Estimates, from a fitted model

# ML-estimated linear thermal expansion coefficient [10⁻⁶/K]; ML-estimated Young's modulus [GPa]; ML-estimated Debye temperature θ_D [kelvins]
KSr9MnP7O28 is 12.7 100 451
CSe2O is 28.2 14.7 159
Be3Al2Ge6O18 is 0.8 172 602
Fe2N0.6383Ge0.0197C0.262 is 17.2 200 449
Cr2TiNC2 is 9.2 400 756
Na0.99Mn0.58Ni0.42O2 is 12.8 167 541
Mg0.99Be0.01Ag0.95P is 17.2 96 320
orthorhombic Ta2PbS6 [Pbcn] is 11.0 62 211
rhombohedral Cr1.66Ga0.34O3 [R-3c] is 7.3 277 669
platinum(IV) bromide (PtBr4) is 29.3 22.4 126
Sr3Yb4O9 is 10.0 155 382
ZnPbO3 is 9.2 118 313
Rb8O13 is 34.2 24.3 196
Ca2MgGe2O7 is 8.7 65 375
Cs3Ga3Ge7S20 is 13.6 38.5 233
orthorhombic magnesium selenate (MgSeO4) [Pnma] is 13.2 105 476